Estimated by a model fitted to DFT

tetragonal TaMoN(001)/fcc Ag(100) stack by estimated r2SCAN+rVV10 → ideal work of separation 1.6 J m⁻²
fcc Cu(110)/orthorhombic CoB(110) stack by estimated r2SCAN+rVV10 → ideal work of separation 3.5 J m⁻²
monoclinic MoO$_{2}$(100)/rhombohedral CsICl$_{2}$(01-12) stack by estimated r2SCAN+rVV10 (remark: this method failed a lab check: work of separation) → ideal work of separation 0.7 J m⁻²
Fm-3m BaO(100) on I-42d CuPN2(101) by estimated r2SCAN+rVV10 → ideal work of separation 1.6 J m⁻²
cubic Ba$_{3}$SnO(100)/SiO$_{2}$(001) [I-42d] stack by estimated r2SCAN+rVV10 (remark: this method failed a lab check: work of separation) → ideal work of separation 2.2 J m⁻²
hexagonal Zr(10-10)/D03 LaMg$_{3}$(100) stack by estimated r2SCAN+rVV10 → ideal work of separation 2.3 J m⁻²
Mn5Si3-type Y$_{5}$Si$_{3}$(0001)/cubic CoAl(110) stack by estimated r2SCAN+rVV10 → ideal work of separation 2.6 J m⁻²
I-42m V3S(101) on Im-3m Nb(110) by estimated r2SCAN+rVV10 → ideal work of separation 4 J m⁻²
Sr(001)/Nb-terminated 211 MAX-type Nb$_{2}$AlC(0001) stack by estimated r2SCAN+rVV10 (remark: this method has passed no lab check, and failed one on pairs that react) → ideal work of separation 1.9 J m⁻²
hexagonal Ho(10-10)/bcc W(111) stack by estimated r2SCAN+rVV10 → ideal work of separation 4 J m⁻²
R-3 SbI3(01-12) on I4/mmm Ba2ZrO4(110) by estimated r2SCAN+rVV10 → ideal work of separation 0.6 J m⁻²
tetragonal HfO$_{2}$(100)/orthorhombic LaYO$_{3}$(001) stack by estimated r2SCAN+rVV10 → ideal work of separation 2.6 J m⁻²
cubic TmAu(111)/TaN(11-20) [P-6m2] stack by estimated r2SCAN+rVV10 → ideal work of separation 3.2 J m⁻²
hexagonal NbB$_{2}$(10-11)/tetragonal Si$_{3}$Ge(112) [diamond structure (110)] stack by estimated r2SCAN+rVV10 (remark: this method failed a lab check: work of separation) → ideal work of separation 2.2 J m⁻²
I4/mcm Pt3Ge(101) on P-1 Mg2V2O7(001) by estimated r2SCAN+rVV10 (remark: this method failed a lab check: work of separation) → ideal work of separation 0.9 J m⁻²
cubic LaMg(110)/tetragonal NbP(001) stack by estimated r2SCAN+rVV10 → ideal work of separation 3.3 J m⁻²